Surrogate-model predictions

cubic ZrB12(111)/cubic TiW(100) [bcc (100)]
functional: ML-r2SCAN+rVV10
W_sep: 5.59 J/m2

cubic ScNi2(111)/hexagonal MgB2(0001)
functional: ML-r2SCAN+rVV10
W_sep: 4.83 J/m2

trigonal Ti6O(10-10)/hexagonal Zr(10-10)
functional: ML-r2SCAN+rVV10
W_sep: 4.12 J/m2

cubic ZrRu(110)/orthorhombic Ca3SiO(100)
functional: ML-r2SCAN+rVV10
remark: this method failed a lab check: work of separation
W_sep: 1.48 J/m2

hexagonal C(0001)/cubic InP(111)B
functional: ML-r2SCAN+rVV10
remark: this method failed a lab check: work of separation
W_sep: 0.3 J/m2

R-3m Y2C(0001) on P63/mmc Cd(0001)
functional: ML-r2SCAN+rVV10
W_sep: 2 J/m2

cubic Cu(110)/tetragonal Ti2N(111)
functional: ML-r2SCAN+rVV10
W_sep: 3.24 J/m2

Fm-3m TaC(100) on Fd-3m Gd2Ti2O7(100)
functional: ML-r2SCAN+rVV10
remark: this method failed a lab check: work of separation
W_sep: 1.37 J/m2

Cmcm BaPd(010) on Fm-3m Rh(110)
functional: ML-r2SCAN+rVV10
W_sep: 2.14 J/m2

Fm-3m Au(100) on Fd-3m ZnFe2O4(100)
functional: ML-r2SCAN+rVV10
remark: this method failed a lab check: work of separation
W_sep: 1.37 J/m2

hexagonal Ru(10-10)/orthorhombic Hf3AlN(010)
functional: ML-r2SCAN+rVV10
W_sep: 5.27 J/m2

R3c Ag3AsSe3(11-20) on Fd-3m C(110)
functional: ML-r2SCAN+rVV10
W_sep: 1.51 J/m2

cubic SrTe(100)/tetragonal HfO2(100)
functional: ML-r2SCAN+rVV10
W_sep: 0.66 J/m2

cubic BaF2(111)/hexagonal ZnS(10-10)
functional: ML-r2SCAN+rVV10
W_sep: 0.45 J/m2

cubic ScPd3(110)/cubic Mo3Si(110)
functional: ML-r2SCAN+rVV10
W_sep: 4.5 J/m2

cubic BeS(110)/cubic AlP(110)
functional: ML-r2SCAN+rVV10
W_sep: 0.23 J/m2

tetragonal TiAl(101)/cubic YPt3(100)
functional: ML-r2SCAN+rVV10
W_sep: 4.9 J/m2

orthorhombic Cu3Al(021)/tetragonal Ni2B(110)
functional: ML-r2SCAN+rVV10
W_sep: 3.75 J/m2

orthorhombic Ru2Si(010)/cubic PdCu3(110)
functional: ML-r2SCAN+rVV10
W_sep: 3.53 J/m2

cubic La2Sn2O7(100)/cubic RbBr(100)
functional: ML-r2SCAN+rVV10
W_sep: 0.63 J/m2

cubic VN(100)/cubic LaSb(100)
functional: ML-r2SCAN+rVV10
W_sep: 1.12 J/m2

tetragonal ZnP2(001)/tetragonal CaZnF4(001)
functional: ML-r2SCAN+rVV10
W_sep: 0.64 J/m2

orthorhombic ZrPtGe(001)/cubic Mo3Ga(111)
functional: ML-r2SCAN+rVV10
W_sep: 4.35 J/m2

cubic LaRu2(100)/tetragonal In(110)
functional: ML-r2SCAN+rVV10
W_sep: 2.38 J/m2

orthorhombic V2B3(010)/tetragonal Sr4P2O(101)
functional: ML-r2SCAN+rVV10
remark: this method failed a lab check: work of separation
W_sep: 1.44 J/m2

orthorhombic BaAg2(011)/cubic TiW(110) [bcc (110)]
functional: ML-r2SCAN+rVV10
W_sep: 1.91 J/m2

tetragonal CdSnAs2(110)/monoclinic As2Se3(010)
functional: ML-r2SCAN+rVV10
W_sep: 0.37 J/m2

hexagonal Ti(0001)/tetragonal ZrAl3(101)
functional: ML-r2SCAN+rVV10
W_sep: 3.8 J/m2

hexagonal Hf5Ge3(10-10)/cubic TaN(100)
functional: ML-r2SCAN+rVV10
W_sep: 3.35 J/m2

C2/m CuAl(001) on Fm-3m CoSi2(111)
functional: ML-r2SCAN+rVV10
W_sep: 2.54 J/m2

orthorhombic HfSi(210)/cubic Ni3Si(100)
functional: ML-r2SCAN+rVV10
W_sep: 4.4 J/m2

tetragonal AlInP2(100) [zincblende (110)]/tetragonal TlInSe2(211)
functional: ML-r2SCAN+rVV10
W_sep: 0.62 J/m2